ML-r2SCAN+U+rVV10 gives ZrCo3Ge2O9 [Pnma] a shear modulus of 56 GPa.
ML-r2SCAN+U gives Cu3PtO4 [Pmna] a shear modulus of 36 GPa.
ML-r²SCAN predicts that Li6SrMg4Si2Te2Se2 [R-3m] has a shear modulus of 31 GPa.
ML-r2SCAN+rVV10 predicts that Li3As [P63/mmc] has a shear modulus of 33 GPa.